# Estimates from a network trained on simulations for materials that may not exist

Task: estimate the ML-r2SCAN result for a neutral Ga vacancy in Cr2GaZr (P63/mmc) (Ga-rich).
Answer: formation energy E_f 2.85 eV

Task: estimate the ML-r2SCAN result for a neutral C vacancy in NbV2C2 (Immm) (C-rich).
Answer: formation energy E_f 2.20 eV

Task: estimate the ML-r²SCAN+U result for a neutral vacancy on the oxygen sublattice (V_{O}) in trigonal NiPbIO₆ (P312) (O-rich limit).
Answer: formation energy E_f 1.27 eV

Q: What does ML-r2SCAN give for a neutral vacancy on the sulfur sublattice (V_{S}) in monoclinic Hf₂MgBaS₆ (C2/m) (S-rich limit)?
A: The formation energy E_f is 4.39 eV.

Task: estimate the ML-r2SCAN result for a neutral vacancy on the tin sublattice (V_{Sn}) in tetragonal Sn₆Ru₄Cu (I4̄2m) (Sn-rich limit).
Answer: formation energy E_f 2.90 eV

Task: estimate the ML-r2SCAN result for a neutral N vacancy in Ga4As3N (P-43m) (N-rich).
Answer: formation energy E_f 1.63 eV

Q: What does ML-r²SCAN+rVV10 give for a neutral vacancy on the oxygen sublattice (V_{O}) in portlandite calcium hydroxide (O-rich limit)?
A: The formation energy E_f is 4.08 eV.

Task: estimate the ML-r2SCAN result for a neutral vacancy on the silicon sublattice (V_{Si}) in hexagonal Hf₅Si₃ (P6₃/mcm) (Si-rich limit).
Answer: formation energy E_f 4.09 eV

Task: estimate the ML-r2SCAN result for a neutral Zn vacancy in Hf2Nb5Zn5 (P-1) (Zn-rich).
Answer: formation energy E_f 2.01 eV

Q: What does ML-r²SCAN+rVV10 give for a neutral vacancy on the copper sublattice (V_{Cu}) in cubic NbCu₃Te₄ (P4̄3m) (Cu-rich limit)?
A: The formation energy E_f is 0.93 eV.

Task: estimate the ML-r2SCAN result for a neutral vacancy on the nitrogen sublattice (V_{N}) in monoclinic W₅N₂ (C2/c) (N-rich limit).
Answer: formation energy E_f 1.54 eV

Q: What does ML-r2SCAN give for a neutral vacancy on the silver sublattice (V_{Ag}) in rhombohedral AgCrS₂ (silver chromium disulfide) (R3m) (Ag-rich limit)?
A: The formation energy E_f is 0.57 eV.

Task: estimate the ML-r²SCAN+rVV10 result for a neutral Mn vacancy in MnO (Fm-3m) (Mn-rich).
Answer: formation energy E_f 2.63 eV

Q: What does ML-r2SCAN give for a neutral Al vacancy in Y10CoAl3 (P63/mmc) (Al-rich)?
A: The formation energy E_f is 2.12 eV.

Q: What does ML-r²SCAN+rVV10 give for a neutral vacancy on the oxygen sublattice (V_{O}) in monoclinic C₁₀H₁₈CoN₂O₈ (P2₁/c) (O-rich limit)?
A: The formation energy E_f is 3.61 eV.

Q: What does ML-r2SCAN give for a neutral vacancy on the bismuth sublattice (V_{Bi}) in tetragonal BiNbBa (I4/mmm) (Bi-rich limit)?
A: The formation energy E_f is 3.54 eV.

Task: estimate the ML-r2SCAN result for a neutral vacancy on the chromium sublattice (V_{Cr}) in orthorhombic Cr₂Ge (Fddd) (Cr-rich limit).
Answer: formation energy E_f 0.67 eV

Q: What does ML-r2SCAN give for a neutral N vacancy in HeLa8N8 (F-43m) (N-rich)?
A: The formation energy E_f is 1.98 eV.

Q: What does ML-r²SCAN+rVV10 give for a neutral vacancy on the tellurium sublattice (V_{Te}) in monoclinic Pb₂Tl₂Te₃ (C2/c) (Te-rich limit)?
A: The formation energy E_f is 1.97 eV.

Task: estimate the ML-r²SCAN+rVV10 result for a neutral In vacancy in Sr3In2As4 (Pnnm) (In-rich).
Answer: formation energy E_f 2.96 eV

Task: estimate the ML-r²SCAN+U result for a neutral vacancy on the oxygen sublattice (V_{O}) in orthorhombic NiTm₂BaO₅ (Pnma) (O-rich limit).
Answer: formation energy E_f 5.64 eV

Task: estimate the ML-r²SCAN+rVV10 result for a neutral vacancy on the oxygen sublattice (V_{O}) in orthorhombic AgYBaO₃ (Cmcm) (O-rich limit).
Answer: formation energy E_f 3.89 eV

Task: estimate the ML-r2SCAN result for a neutral vacancy on the nitrogen sublattice (V_{N}) in hexagonal Ti₄InN₃ (P6₃/mmc) (N-rich limit).
Answer: formation energy E_f 3.59 eV

Task: estimate the ML-r2SCAN result for a neutral Te vacancy in GeV4Te8 (I-4m2) (Te-rich).
Answer: formation energy E_f 1.56 eV